These calculated values have been blurred a little, so none is exact

With approximate HSE06, we obtain for F substituting for O directly beside a single F atom replacing O in tetragonal GeO2 a binding energy with pair and constituents neutral of -0.23 eV.

Calculations on Al occupying one Y site adjacent to the Si-on-Y substitution in bixbyite Y2O3 with approximate HSE06 yield an energy released by the reaction Al_Y(+1) + Si_Y(+1) → Al_Y–Si_Y(+2) of 1.06 eV.

With approximate HSE06, we obtain for a missing N atom beside the B vacancy in bulk hexagonal BN (remark: the host may rearrange around v_B–v_N(+1); v_B can rearrange into a lower defect) a binding energy (positive if they attract) (v_B(0) + v_N(+1) → v_B–v_N(+1)) of 3.43 eV.

With approximate HSE06, we obtain for a C atom occupying an O site paired with N in place of one O atom in β-Ga2O3 (remark: the host may rearrange around C_O(+2)) a complex binding energy, C_O(+2) + N_O(-1) → C_O–N_O(+1) of 2.37 eV.

Calculations on a nearest-neighbor pair of a vacant O site and In replacing a Zn atom in B4 ZnO with approximate HSE06 yield a binding energy, neutral complex from neutral partners of 1.05 eV.

With approximate HSE06, we obtain for Zn substituting for Ga in the first coordination shell of the V_In defect in InGaZnO4 (space group P2/m) (an ordered alloy) (remark: Zn_Ga–v_In(0) can rearrange into a lower defect; the host may rearrange around Zn_Ga–v_In(0); Zn_Ga–v_In can rearrange into a lower defect; the host may rearrange around v_In(0)) a binding energy (positive if they attract) (between neutral defects) of 0.88 eV.

With approximate HSE06, we obtain for the C_O-Cu_i complex in alpha-quartz SiO2 (space group P3221) (remark: the host may rearrange around C_O–Cu_i(-3); C_O–Cu_i(-3) may not be converged; the host may rearrange around Cu_i(-1)) a defect-pair binding energy for C_O(-2) + Cu_i(-1) → C_O–Cu_i(-3) of 0.3 eV.

With approximate HSE06, we obtain for the Be_C-Mg_C complex in C (space group Fd-3m) a complex binding energy, Be_C(-1) + Mg_C(-1) → Be_C–Mg_C(-2) of 4.78 eV.